Surrogate-model predictions

* wurtzite GaN, Cl_N-F_N pair: surrogate HSE06 binding energy of the pair in charge state +2 0.76 eV
* 4H-SiC [P63mc], C vacancy with the Na interstitial as its nearest neighbour: estimated HSE06 complex binding energy, v_C(-2) + Na_i(+1) → v_C–Na_i(-1) 2.5 eV
* wurtzite AlN [P63mc], complex of one Na atom in an interstitial position and one Ca atom in place of a host Al atom at nearest-neighbour separation: ML-estimated HSE06 neutral complex dissociation energy 5.36 eV
* 2H-WSe2, interstitial Li with the Be_W substitutional defect as its nearest neighbour: surrogate HSE06 binding energy (positive if they attract) (Be_W(-2) + Li_i(+1) → Be_W–Li_i(-1)) 1.12 eV
* bixbyite In2O3 [Ia-3], complex of a single F interstitial and B at a site normally held by In at nearest-neighbour separation: surrogate HSE06 binding energy (positive if they attract) (between neutral defects) 0.83 eV
* silicon, nearest-neighbour pair of the Pd_Si substitutional defect and a single N interstitial: ML-HSE06 neutral-state association energy 1.4 eV
* rutile SnO2 [P42/mnm], nearest-neighbor pair of a Fe interstitial and Ta substituting for Sn: ML-predicted HSE06 pair binding energy at total charge +2 -0.31 eV
* baddeleyite-type HfO2, complex of Nb in place of one Hf atom and a K_i interstitial: ML-HSE06 stabilization energy of the pair in Nb_Hf(-1) + K_i(0) → Nb_Hf–K_i(-1) 0.44 eV
* θ-Al2O3 [C2/m], complex of bromine at an oxygen site and substitutional niobium on the aluminum sublattice: ML-estimated HSE06 fixed-charge binding energy (q = +2) -0.31 eV
* zinc-blende SiGe, B at a site normally held by Ge adjacent to substitutional P on the Ge site, an ordered alloy: ML-HSE06 complex binding energy, B_Ge(-1) + P_Ge(+1) → B_Ge–P_Ge(0) 0.2 eV
* beta-Ga2O3 [C2/m], first-neighbour pair formed by one La atom in place of a host Ga atom and La occupying one Ga site: estimated HSE06 binding energy of the complex formed via La_Ga(0) + La_Ga(0) → La_Ga–La_Ga(0) 0.06 eV
* hexagonal La2O3, Ti at a site normally held by La directly beside substitutional N on the O site: ML-HSE06 binding energy (positive if they attract) (between neutral defects) 2.06 eV
* zinc-blende GaP, first-neighbour pair formed by a single Be interstitial and a single Ta atom replacing Ga: estimated HSE06 binding energy (positive if they attract) (Ta_Ga(0) + Be_i(0) → Ta_Ga–Be_i(0)) 0.64 eV
* zinc-blende GaAs [F-43m], substitutional Te on the As site and substitutional Ge on the Ga site side by side: ML-predicted HSE06 binding energy (Fermi level at mid-gap) -0.48 eV
* tetragonal SrTiO3, 1NN complex of a single Si atom replacing Ti with a single Mn interstitial: ML-predicted HSE06 binding energy for Si_Ti(0) + Mn_i(+1) → Si_Ti–Mn_i(+1) 0.25 eV
* wurtzite BeO, F on O's site next to interstitial Cu: ML-estimated HSE06 energy lowering upon pairing, F_O(+1) + Cu_i(+1) → F_O–Cu_i(+2) -0.59 eV
* InGaZnO4 [P2/m], Ge at a site normally held by Zn adjacent to an extra F atom between lattice sites, an ordered alloy: surrogate HSE06 pair binding energy (Ge_Zn(+2) + F_i(-1) → Ge_Zn–F_i(+1)) 0.78 eV
* germanium, arsenic replacing a germanium atom paired with a zinc atom occupying a germanium site: ML-predicted HSE06 binding energy (positive if they attract) (As_Ge(+1) + Zn_Ge(-2) → As_Ge–Zn_Ge(-1)) 0.87 eV
* low quartz (SiO2), Be_i-C_i pair: surrogate HSE06 association energy for Be_i(0) + C_i(-1) → Be_i–C_i(-1) 3.01 eV
* BN [F-43m], Mn on the B site paired with Nb in place of one B atom: surrogate HSE06 binding energy (positive if they attract) (between neutral defects) 2.65 eV
* zinc-blende InP [F-43m], C_P-Na_i pair: ML-HSE06 binding energy in the neutral charge state 1.74 eV
* wurtzite ZnO, complex of a Na atom occupying a Zn site and Nb on the Zn site: surrogate HSE06 neutral binding energy 3.11 eV
* 2H-MoS2, N-on-S substitution immediately neighbouring Ni on the Mo sublattice: surrogate HSE06 charge-neutral pair binding energy 0.26 eV
* zinc-blende BAs, Li on B's site next to interstitial Fe: surrogate HSE06 binding energy with pair and constituents neutral 2.53 eV